Surrogate-model predictions

* Hf0.5Zr0.5O2 in hafnia's polar orthorhombic form, with Hf and Zr in alternate (001) planes, V_Hf-N_i complex: estimated HSE06 binding energy (positive if they attract) (v_Hf(0) + N_i(+2) → v_Hf–N_i(+2)) 3.77 eV
* InGaZnO4 (P2/m), Se substituting for O paired with Te replacing an O atom, an ordered alloy: estimated HSE06 binding energy (positive if they attract) (Se_O(+2) + Te_O(+4) → Se_O–Te_O(+6)) -0.65 eV
* alpha-GaN, P on N's site next to interstitial C: estimated HSE06 (remark: shallow levels aren't counted) ε(0/-1) above the valence band maximum 3.02 eV
* zinc-blende GaSb (F-43m), substitutional Si on the Ga site and a single F atom replacing Sb side by side: ML-predicted HSE06 E_B (neutral) 0.82 eV
* litharge-type SnO, first-neighbour pair formed by one Si atom in place of a host Sn atom and a single Zn atom replacing Sn: ML-HSE06 binding energy when E_F lies at the conduction band's bottom 0.07 eV
* α-quartz SiO2, tin at a silicon site next to an extra, interstitial nitrogen atom: ML-estimated HSE06 pair binding energy (Sn_Si(0) + N_i(+1) → Sn_Si–N_i(+1)) 0.34 eV
* polar orthorhombic HfO2, P_O-Sc_Hf pair: surrogate HSE06 stabilization energy of the pair in P_O(+1) + Sc_Hf(-1) → P_O–Sc_Hf(0) 0.49 eV
* zinc-blende InP (F-43m), interstitial F atom next to P occupying one In site: ML-HSE06 (remark: shallow levels aren't counted) location of ε(+1/-1) above the valence band edge 1.24 eV
* zinc-blende BAs, complex of Be in place of one B atom and substitutional Ga on the B sublattice: estimated HSE06 binding energy for E_F pinned at the valence band's top 0.1 eV
* β-Ga2O3, nearest-neighbor pair of a nitrogen atom at an interstitial site and oxygen on the gallium site: estimated HSE06 fixed-charge binding energy for O_Ga(-1) + N_i(-1) → O_Ga–N_i(-2) 1.91 eV
* Y2O3 (Ia-3), W migration by the interstitial mechanism, bixbyite, charge +3: ML-estimated r2SCAN migration energy 2.19 eV
* bixbyite In2O3, nearest-neighbour pair of the Na interstitial and a single In vacancy: surrogate HSE06 binding energy of the pair in charge state -2 2.45 eV